Crystal  Symmetry  Method  Remark  Result
K3AsSeS3  R3c, no. 161  ML-r2SCAN+rVV10  -  vibrational free energy (600 K) -180 meV/atom
a-Zn0.5Si0.29In0.21O1.395  -  ML-r2SCAN with HSE06's shift  a learned potential made the glass; this method failed a lab check  refractive index at 633 nm 1.838
Nb3Rh3Al2  R32, no. 155  ML-DFT-r2SCAN  -  interband ε2 (0.5 eV) 59
HgZn5Se3S3  Pmm2, no. 25  ML-r2SCAN+rVV10  -  hole density of states mass 1.20 m_e